1. junction between NaNbO₃ and LaScO₃ (substrate: Ca₀.₅Pb₀.₅Zr₀.₅Sn₀.₅O₃(001)): an ML model of a dielectric-dependent hybrid + SOC (remark: this method failed a lab check) CBO (second layer − the first layer) 2.90 eV